Learned estimates of DFT results for real and hypothetical materials (not simulated directly):

We ran ML-r2SCAN+rVV10 with HSE06 band edges on Pd<sub>4</sub>Se(001) [P-42<sub>1</sub>c]/ZnTe(110) [F-43m], coincidence cell 2 (remark: this method failed a lab check) and found that its Schottky barrier height for electrons is 1.22 eV.

We ran ML-r2SCAN+rVV10 with HSE06 band edges on P63/mmc Hf(0001) on Fm-3m RbCl(100) (remark: this method failed a lab check) and found that its Schottky barrier height for electrons is 1.05 eV.

When Nb<sub>4</sub>N<sub>5</sub>(100) [I4/m]/PbS(100) [Fm-3m], coincidence cell 2 is calculated with ML-r2SCAN+rVV10 with HSE06 band edges (remark: this method failed a lab check), the Schottky barrier height for electrons is -0.45 eV.

When PrCd(100) [Pm-3m]/SrZrN<sub>2</sub>(10-14) [R-3m] is calculated with ML-r2SCAN+rVV10 with HSE06 band edges (remark: this method failed a lab check; 4f levels left out), the Schottky barrier height for electrons is -0.28 eV.

When YPt<sub>3</sub>(111) [Pm-3m]/ZnO(11-20) [P6<sub>3</sub>mc] is calculated with ML-r2SCAN+rVV10 with HSE06 band edges (remark: this method failed a lab check), the Schottky barrier height for electrons is 0.12 eV.

We ran ML-r2SCAN+rVV10 with HSE06 band edges on ZrN(100) [Fm-3m]/Bi<sub>2</sub>O<sub>2</sub>Se(103) [I4/mmm] (remark: this method failed a lab check) and found that its Schottky barrier height for electrons is -0.70 eV.

We ran ML-r2SCAN+rVV10 with HSE06 band edges on Fm-3m Fe3Si(100) on Fm-3m SrPo(100) (remark: this method failed a lab check) and found that its Schottky barrier height for electrons is 0.44 eV.

We ran ML-r2SCAN+rVV10 with HSE06 band edges on Bi(01-12) [R-3m]/Cu<sub>2</sub>CdGeTe<sub>4</sub>(110) [I-42m] (remark: this method failed a lab check) and found that its Schottky barrier height for electrons is 0.23 eV.

We ran ML-r2SCAN+rVV10 with HSE06 band edges on P-6m2 NbN(10-11) on F-43m SiGe(110) (remark: this method failed a lab check) and found that its Schottky barrier height for electrons is 0.84 eV.

We ran ML-r2SCAN+rVV10 with HSE06 band edges on Im-3m Nb(110) on Fd-3m Y2Ti2O7(110) (remark: this method failed a lab check) and found that its Schottky barrier height for electrons is 0.52 eV.

We ran ML-r2SCAN+rVV10 with HSE06 band edges on P4/mmm MnPd(001) on P63/m Si3N4(10-10) (remark: this method failed a lab check) and found that its Schottky barrier height for electrons is 3.62 eV.

We ran ML-r2SCAN+rVV10 with HSE06 band edges on Re(10-10) [P6<sub>3</sub>/mmc]/RbCl(100) [Fm-3m] (remark: this method failed a lab check) and found that its Schottky barrier height for electrons is 1.87 eV.

When Fm-3m Cu(110) on Fm-3m MgS(100), fit 2 is calculated with ML-r2SCAN+rVV10 with HSE06 band edges (remark: this method failed a lab check), the Schottky barrier height for electrons is 1.16 eV.

We ran ML-r2SCAN+rVV10 with HSE06 band edges on Gd<sub>2</sub>BiO<sub>2</sub>(101) [I4/mmm]/CdSe(11-20) [P6<sub>3</sub>mc] (remark: this method failed a lab check; 4f levels left out) and found that its Schottky barrier height for electrons is -0.14 eV.

We ran ML-r2SCAN+rVV10 with HSE06 band edges on Ti<sub>3</sub>InN(111) [Pm-3m]/GeO<sub>2</sub>(100) [P4<sub>2</sub>/mnm] (remark: this method failed a lab check) and found that its Schottky barrier height for electrons is -0.13 eV.

When Ac(100) [Fm-3m]/SrMg<sub>2</sub>N<sub>2</sub>(0001) [P-3m1] is calculated with ML-r2SCAN+rVV10 with HSE06 band edges (remark: this method failed a lab check), the Schottky barrier height for electrons is 0.99 eV.

We ran ML-r2SCAN+rVV10 with HSE06 band edges on HgIn(11-20) [R-3m]/Sr<sub>4</sub>P<sub>2</sub>O(001) [I4/mmm] (remark: this method failed a lab check) and found that its Schottky barrier height for electrons is 0.63 eV.

We ran ML-r2SCAN+rVV10 with HSE06 band edges on LaCu<sub>2</sub>(0001) [P6/mmm]/LiNbO<sub>2</sub>(0001) [P6<sub>3</sub>/mmc] (remark: this method failed a lab check) and found that its Schottky barrier height for electrons is 1.92 eV.

We ran ML-r2SCAN+rVV10 with HSE06 band edges on NbP(103) [I4<sub>1</sub>md]/Sr<sub>2</sub>Sn(100) [Pnma] (remark: this method failed a lab check) and found that its Schottky barrier height for electrons is 0.38 eV.

When TaSi<sub>2</sub>(10-10) [P6<sub>4</sub>22]/MgSiAs<sub>2</sub>(110) [I-42d] is calculated with ML-r2SCAN+rVV10 with HSE06 band edges (remark: this method failed a lab check), the Schottky barrier height for electrons is 0.85 eV.

We ran ML-r2SCAN+rVV10 with HSE06 band edges on FeRh(100) [Pm-3m]/CaCrO<sub>4</sub>(101) [I4<sub>1</sub>/amd] (remark: this method failed a lab check) and found that its Schottky barrier height for electrons is 0.24 eV.

We ran ML-r2SCAN+rVV10 with HSE06 band edges on I41/amd Sn(110) on R-3 TiNb3O6(10-11) (remark: this method failed a lab check) and found that its Schottky barrier height for electrons is 0.59 eV.

We ran ML-r2SCAN+rVV10 with HSE06 band edges on CoPt(001) [P4/mmm]/AlN(11-20) [P6<sub>3</sub>mc] (remark: this method failed a lab check) and found that its Schottky barrier height for electrons is 2.96 eV.

When P63/mmc Hf(10-10) on Pn-3m SiC2N4(111) is calculated with ML-r2SCAN+rVV10 with HSE06 band edges (remark: this method failed a lab check), the Schottky barrier height for electrons is 2.43 eV.